# Learned estimates of DFT results (not calculations)

Zr in Pt at 450 K was studied in ML-r²SCAN, where its grain boundary segregation free energy equals -0.23 eV.

the Al host with B solute at T = 850 K was studied in ML-r²SCAN, where its grain boundary segregation free energy equals -0.76 eV.

the Ru host with Ti solute at T = 850 K was studied in ML-r²SCAN, where its grain boundary segregation free energy equals -0.28 eV.

Within ML-r²SCAN, the Pd host with Ga solute at T = 700 K is found to have a grain boundary segregation free energy of -0.25 eV.

the Al host with Te solute at T = 500 K was studied in ML-r²SCAN, where its grain boundary segregation free energy equals -1.09 eV.

Within ML-r²SCAN, the Au host with Zr solute at T = 400 K is found to have a grain boundary segregation free energy of -0.24 eV.

Within ML-r²SCAN, the Ti host with O solute at T = 900 K is found to have a grain boundary segregation free energy of -0.07 eV.

Within ML-r²SCAN, Se in Ir at 450 K is found to have a grain boundary segregation free energy of -1.46 eV.

Within ML-r²SCAN, Mn-doped hcp-Co at 700 K is found to have a grain boundary segregation free energy of -0.22 eV.

the Pd host with Sn solute at T = 750 K was studied in ML-r²SCAN, where its grain boundary segregation free energy equals -0.23 eV.

the Mo host with F solute at T = 450 K was studied in ML-r²SCAN, where its grain boundary segregation free energy equals -2.70 eV.

the Au host with O solute at T = 450 K was studied in ML-r²SCAN, where its grain boundary segregation free energy equals -0.41 eV.